Properties predicted by machine learning (not simulated directly).

AgPtAuO4 [P2/m] by ML-HSE06 hybrid DFT => estimated energy band gap 1.44 eV
cuprosklodowskite (CuU$_{2}$Si$_{2}$O$_{10}$(OH)$_{2}$·6H$_{2}$O) by ML-HSEsol => estimated energy band gap 4.30 eV
Mg$_{2}$CdV$_{2}$O$_{8}$ [P2$_{1}$/c, #14] by ML-HSE06 hybrid DFT => estimated energy band gap 4.77 eV
Cu$_{2}$ZnMgS$_{4}$ [Cc, #9] by ML-HSE06 hybrid DFT => estimated energy band gap 0.00 eV
La$_{5}$IrSe$_{4}$ [I4/mmm, #139] by ML-HSE06 hybrid DFT => estimated energy band gap 0.00 eV
CeRh2GeSi [I4mm] by ML-HSE06 hybrid DFT => estimated energy band gap 0.00 eV
PuIrO$_{3}$ [P$\bar{1}$, #2] by ML-HSE06 hybrid DFT => estimated energy band gap 1.19 eV
C26H39Br2N2O4In [C2] by ML-HSE06 hybrid DFT => estimated energy band gap 4.68 eV
RaBi$_{4}$Ti$_{4}$O$_{15}$ [P1, #1] by ML-HSE06 hybrid DFT => estimated energy band gap 3.71 eV
C$_{6}$H$_{12}$O$_{4}$Se [P2$_{1}$, #4] by ML-HSE06 hybrid DFT => estimated energy band gap 5.67 eV
UV$_{7}$Ni$_{3}$O$_{22}$ [I4$_{1}$/amd, #141] by ML-HSE06 hybrid DFT => estimated energy band gap 1.67 eV
TiInZrS$_{3}$ [Cmcm, #63] by ML-HSE06 hybrid DFT => estimated energy band gap 0.00 eV
RaCa$_{3}$Ti$_{4}$O$_{12}$ [I4mm, #107] by ML-HSE06 hybrid DFT => estimated energy band gap 3.54 eV
LiIn2AsSe2 [I-4m2] by ML-HSE06 hybrid DFT => estimated energy band gap 1.40 eV
As$_{3}$H$_{10}$C$_{3}$S$_{3}$ [I4$_{1}$/a, #88] by ML-HSE06 hybrid DFT => estimated energy band gap 3.93 eV
Cs$_{4}$Na$_{3}$Li$_{3}$AlGaS$_{8}$ [P2, #3] by ML-HSE06 hybrid DFT => estimated energy band gap 3.93 eV
Y3AgSiSe7 [R3] by ML-HSE06 hybrid DFT => estimated energy band gap 2.43 eV
Ba2CaOsI7Cl6 [P-1] by ML-HSE06 hybrid DFT => estimated energy band gap 1.05 eV
SrHg(SO$_{4}$)$_{2}$ [C2/m, #12] by ML-HSE06 hybrid DFT => estimated energy band gap 4.45 eV
K$_{2}$Ag$_{2}$PuTe$_{4}$ [C2/m, #12] by ML-HSE06 hybrid DFT => estimated energy band gap 0.06 eV
AcBi$_{2}$ [Cmcm, #63] by ML-HSE06 hybrid DFT => estimated energy band gap 0.00 eV
CaMgSn$_{2}$N$_{4}$ [I$\bar{4}$, #82] by ML-HSE06 hybrid DFT => estimated energy band gap 2.12 eV
KH$_{4}$F$_{5}$ [I4$_{1}$/a, #88] by ML-HSE06 hybrid DFT => estimated energy band gap 10.05 eV
H$_{18}$C$_{19}$S$_{6}$N$_{2}$O$_{4}$ [P$\bar{1}$, #2] by ML-HSE06 hybrid DFT => estimated energy band gap 1.93 eV